A fitted model's guesses for real and hypothetical materials (not calculations).

| formula | symmetry | system | method | remark | result |
|---|---|---|---|---|---|
| Fd-3m Si(110) on P-3m1 Tm2O2S(01-11) | - | - | ML-r2SCAN+rVV10 with HSE06 band edges | 4f levels left out | VBM of Si relative to Tm2O2S 2.32 eV |
| Al1 Ir3 Mn1 Pt1 V1 | #139 | - | ML-r2SCAN | - | unscreened plasma frequency 3.85 eV |
| B15 Cu16 Se32 Tl1 | #15 | - | ML-r2SCAN+rVV10 | - | hole mass 1.33 m0 |
| Sr3SnO | Fdd2 | interstitial Sn | ML-DD-RSH-CAM | further charges may be stable | ε(−/0) − E_v 0.35 eV |